Approximate values from a learned model for real and hypothetical materials (not simulated directly):

| crystal | theory | remark | Ec − EF at the interface [eV] |
|---|---|---|---|
| monolayer WSSe (Se side down) on Co(0001) | ML-r2SCAN+rVV10 with HSE06 band edges | this method failed a lab check | 0.87 |